Compound, Symmetry, Functional, C_abs/V of a small sphere in water (400–700 nm) [μm²/μm³]
MgNi4Ge2, P42/mnm, ML-r²SCAN, 21.7